Neural-network predictions for real and hypothetical materials:

Compound	Space group	Functional	Remark	Estimated lowest direct bandgap [eV]
orthorhombic H$_2$OSi	Pnna, orthorhombic	ML-r2SCAN+rVV10	-	6.29
rhombohedral Br$_6$CaI$_3$Li$_3$Mg$_2$	R3m, rhombohedral	ML-HSE06	-	4.78
orthorhombic Al$_2$In$_2$S$_3$Te$_3$	Pna2$_1$, orthorhombic	ML-r2SCAN+rVV10	-	1.92
orthorhombic F$_4$Fr$_2$OSe	Cmcm, orthorhombic	ML-r2SCAN	-	5.55
tetragonal Al$_5$As$_8$B$_3$	P$\bar{4}$, tetragonal	ML-HSE06	-	1.67
monoclinic Ag$_2$C$_2$Se$_3$Te	C2, monoclinic	ML-HSE06	-	1.85
hexagonal Ga$_3$In$_2$O$_9$Sm	P6$_3$cm, hexagonal	ML-HSE06	4f levels left out	3.70
cubic O$_4$WZn$_2$	Fd$\bar{3}$m, cubic	ML-PBEsol	-	1.01